Machine-learning estimates for materials that may not exist (not calculations)

ML-DFT-r2SCAN run on LuAuHf₃ (#63) finished: imaginary part of the dielectric constant due to interband transitions at 0.75 eV = 43.5
ML-r²SCAN shifted to the HSE06 gap run on Ca₄Mg₈Al₃N₁₁ (#164) finished: energy at which direct absorption first reaches 10 per micrometre = 4.15 eV